Machine-learning estimates, not calculations

ML-r²SCAN+rVV10 gives a film of TiSi$_{2}$(010) [Cmcm] on BaBiO$_{3}$(010) [C2/m] (remark: this method failed a lab check: work of separation) an interfacial work of separation of 3.5 J/m2.
ML-r²SCAN+rVV10 gives a film of Ni(100) [Fm$\bar{3}$m] on RbHoO$_{2}$(0001) [R$\bar{3}$m] (remark: this method failed a lab check: work of separation) an interfacial work of separation of 0.5 J/m2.
ML-r²SCAN+rVV10 gives a film of CaSnO$_{3}$(001) [Pnma] on Na$_{2}$PtO$_{2}$(010) [Immm] an interfacial work of separation of 1.1 J/m2.
ML-r²SCAN+rVV10 gives a film of PdGa(100) [P2$_{1}$3] on Ir(100) [Fm$\bar{3}$m] an interfacial work of separation of 3.9 J/m2.